Q: What does an ML model of a dielectric-dependent hybrid + spin-orbit coupling give for the AgSbO$_3$/CaZr$_x$Ti$_{1-x}$O$_3$ (x = 0.25) interface on KNbO$_3$(001) (remark: this method failed a lab check)?
A: The VBM of AgSbO$_3$ relative to CaZr$_{0.25}$Ti$_{0.75}$O$_3$ is 0.69 eV.

Task: estimate the ML model of a dielectric-dependent hybrid + spin-orbit coupling result for the NaSbO$_3$/Ba$_x$Sr$_{1-x}$TiO$_3$ (x = 0.5) interface on NaTa$_{0.5}$Sb$_{0.5}$O$_3$(001) (remark: this method failed a lab check).
Answer: VBM of NaSbO$_3$ relative to Ba$_{0.5}$Sr$_{0.5}$TiO$_3$ -1.29 eV

Q: What does an ML model of a dielectric-dependent hybrid + spin-orbit coupling give for the Sr$_x$Pb$_{1-x}$SnO$_3$ (x = 0.5)/SrSnO$_3$ interface on CaZrO$_3$(001) (remark: this method failed a lab check)?
A: The VBM of Sr$_{0.5}$Pb$_{0.5}$SnO$_3$ relative to SrSnO$_3$ is 1.19 eV.

Task: estimate the ML model of a dielectric-dependent hybrid + spin-orbit coupling result for the KTa$_x$Nb$_{1-x}$O$_3$ (x = 0.25)/LaAl$_x$Sc$_{1-x}$O$_3$ (x = 0.25) interface on PbHfO$_3$(001) (remark: this method failed a lab check).
Answer: VBM of KTa$_{0.25}$Nb$_{0.75}$O$_3$ relative to LaAl$_{0.25}$Sc$_{0.75}$O$_3$ 0.31 eV